These calculated values have been blurred a little, so none is exact

formula, symmetry, case, theory, remark, result
β-Si3N4, P63/m, B on Si's site next to C on Si's site, approximate DFT-HSE06, -, (2-/3-) CTL above the VBM 5.36 eV
beta-Ga2O3, -, pair made of a Ge-on-Ga substitution and a S-on-O substitution (Ge_{Ga}–S_{O}), approximate DFT-HSE06, -, "binding energy ((Ge_{Ga}–S_{O})^••• from Ge_{Ga}^• + S_{O}^••, > 0 is attractive) -0.62 eV"
monoclinic ZrO2, P21/c, N on O's site next to Nb on Zr's site, approximate DFT-HSE06, -, "binding energy ((N_{O}–Nb_{Zr})′′ from N_{O}′ + Nb_{Zr}′, > 0 is attractive) -0.34 eV"
θ-Al2O3, C2/m, Hf on Al's site next to interstitial H, approximate DFT-HSE06, -, "binding energy (p-type limit, E_F = E_v, > 0 is attractive) -0.28 eV"
HfZrO4, Pc, "La on Hf's site next to Si on Hf's site, an ordered alloy", approximate DFT-HSE06, the host may rearrange around La_Hf–Si_Hf(+2); the host may rearrange around La_Hf(+1), "binding energy ((La_{Hf}–Si_{Hf})^•• from La_{Hf}^• + Si_{Hf}^•, > 0 is attractive) 0.16 eV"
zincblende CdTe, -, pair made of a P-on-Te substitution and a vacant Te site (P_{Te}–Va_{Te}), approximate DFT-HSE06, -, "binding energy (neutral pair from neutral constituents, > 0 is attractive) 1.5 eV"
zinc-blende InP, F-43m, S on P's site next to interstitial H, approximate DFT-HSE06, -, "binding energy ((S_{P}–H_{i})^× from S_{P}^• + H_{i}′, > 0 is attractive) 0.65 eV"
BN, F-43m, O on N's site next to interstitial H, approximate DFT-HSE06, -, "binding energy ((O_{N}–H_{i})^•• from O_{N}^• + H_{i}^•, > 0 is attractive) -0.56 eV"
zincblende GaAs, -, pair made of a B-on-Ga substitution and a Cu-on-Ga substitution (B_{Ga}–Cu_{Ga}), approximate DFT-HSE06, -, (-/2-) CTL above the VBM 0.56 eV
CuAu-I ordered In0.5Ga0.5As, -, "pair made of a Be-on-Ga substitution and a vacant As site (Be_{Ga}–Va_{As}), an ordered alloy", approximate DFT-HSE06, -, "binding energy ((Be_{Ga}–Va_{As})^× from Be_{Ga}′ + Va_{As}^•, > 0 is attractive) 0.64 eV"
α-quartz SiO2, P3221, C on O's site next to interstitial Na, approximate DFT-HSE06, C_O–Na_i(+1) is lower with its parts further apart, "binding energy ((C_{O}–Na_{i})^• from C_{O}^× + Na_{i}^•, > 0 is attractive) -0.03 eV"
zincblende ZnS, F-43m, pair made of the H interstitial and the H interstitial (H_{i}–H_{i}), approximate DFT-HSE06, -, "binding energy ((H_{i}–H_{i})^× from H_{i}′ + H_{i}^•, > 0 is attractive) 2.73 eV"
hexagonal GaN, -, pair made of a Fe-on-Ga substitution and a S-on-N substitution (Fe_{Ga}–S_{N}), approximate DFT-HSE06, -, "binding energy (neutral pair from neutral constituents, > 0 is attractive) 1.65 eV"
A-La2O3, -, pair made of a Si-on-La substitution and a vacant O site (Si_{La}–Va_{O}), approximate DFT-HSE06, a level of v_O(-1) may be missing, "binding energy ((Si_{La}–Va_{O})′′ from Si_{La}′ + Va_{O}′, > 0 is attractive) 0.35 eV"
baddeleyite-type HfO2, -, pair made of a N-on-O substitution and the H interstitial (N_{O}–H_{i}), approximate DFT-HSE06, the host may rearrange around N_O–H_i(+6); N_O–H_i(+6) may not be converged; N_O(+5) may not be converged, "binding energy ((N_{O}–H_{i})^•••••• from N_{O}^••••• + H_{i}^•, > 0 is attractive) -1.36 eV"
2H-WSe2, P63/mmc, pair made of a N-on-Se substitution and a P-on-Se substitution (N_{Se}–P_{Se}), approximate DFT-HSE06, -, "binding energy (neutral pair from neutral constituents, > 0 is attractive) 0.51 eV"
3C-SiC, -, "Sb diffusing interstitially, charge state +3", approximate DFT-HSE06, "r2SCAN's barrier changed by -0.59 eV from the smaller supercell to the larger, so it may not be converged in the cell's size; In r2SCAN a form with the displaced host atom further from the guest, or the host further rearranged, lies up to 0.5 eV below the lowest compact form", energy barrier for three-dimensional migration 3.24 eV
rutile SnO2, P42/mnm, Al on Sn's site next to Al on Sn's site, approximate DFT-HSE06, -, "binding energy ((Al_{Sn}–Al_{Sn})^• from Al_{Sn}^× + Al_{Sn}^•, > 0 is attractive) 0.74 eV"
zincblende GaP, -, pair made of a Te-on-P substitution and a Te-on-P substitution (Te_{P}–Te_{P}), approximate DFT-HSE06, the host may rearrange around Te_P–Te_P(0), "binding energy (neutral pair from neutral constituents, > 0 is attractive) 0.59 eV"
cubic C, Fd-3m, Sn-vacancy complex (Sn_{C}–Va_{C}), approximate DFT-HSE06, -, (+/0) CTL above the VBM 0.85 eV
wurtzite AlN, -, "B diffusing interstitially, charge state +3", approximate DFT-r2SCAN, -, energy barrier for migration within the (0 0 1) plane 0.51 eV
c-Si, -, pair made of the H interstitial and the N interstitial (H_{i}–N_{i}), approximate DFT-HSE06, -, "binding energy ((H_{i}–N_{i})^× from H_{i}^• + N_{i}′, > 0 is attractive) 2.59 eV"
rocksalt TiN, -, migration of the Ni_{Ti}–Va_{Ti} pair, approximate DFT-r2SCAN, -, energy barrier for three-dimensional migration 2.85 eV
WS2, P63/mmc, "K migration by the interstitial mechanism, bulk 2H, charge +1", approximate DFT-r2SCAN, "r2SCAN's barrier changed by -0.36 eV from the smaller supercell to the larger, so it may not be converged in the cell's size", energy barrier for migration within the (0 0 1) plane 1.37 eV
2H-MoS2, P63/mmc, pair made of a P-on-S substitution and a vacant Mo site (P_{S}–Va_{Mo}), approximate DFT-HSE06, P_S–v_Mo(0) can rearrange into a lower defect; P_S–v_Mo can rearrange into a lower defect, "binding energy ((P_{S}–Va_{Mo})^× from P_{S}′ + Va_{Mo}^× + h⁺, > 0 is attractive) 1.5 eV"
ordered crystalline ZnGaInO4, -, "S diffusing interstitially, charge state +2", approximate DFT-r2SCAN, -, migration barrier along [0 1 0] 1.33 eV
YF3, Pnma, "Ge migration by the interstitial mechanism, orthorhombic, charge +4", approximate DFT-HSE06, -, migration barrier along [0 1 0] 1.66 eV
bixbyite Sc2O3, -, "migration of the Fe_{Sc}–Va_{Sc} pair, charge state -3, unpaired electrons: 5", approximate DFT-r2SCAN, -, energy barrier for three-dimensional migration 2.15 eV
cubic ZnTe, -, pair made of a Cl-on-Te substitution and a vacant Zn site (Cl_{Te}–Va_{Zn}), approximate DFT-HSE06, -, "binding energy ((Cl_{Te}–Va_{Zn})′ from Cl_{Te}^• + Va_{Zn}′′, > 0 is attractive) 1.17 eV"
wurtzite BeO, -, "Au diffusing interstitially, charge state +1", approximate DFT-HSE06, -, energy barrier for migration within the (0 0 1) plane 0.86 eV
rutile GeO2, -, pair made of a Sb-on-Ge substitution and a vacant O site (Sb_{Ge}–Va_{O}), approximate DFT-HSE06, at or just beyond a band edge in HSE06, (+/0) CTL below the CBM -0.32 eV